Output of a DFT surrogate for known or invented materials (not calculations).

We ran ML-r2SCAN+rVV10 on the As–Ge exchange defect in Cs4Ge3AsSe9 in P-1 (charge: 0) and found that its energy to exchange two nearby atoms is 1.00 eV.

We ran ML-r2SCAN+rVV10 on Sr2CoIrSi2 in P-4m2 and found that its shear modulus is 32.3 GPa.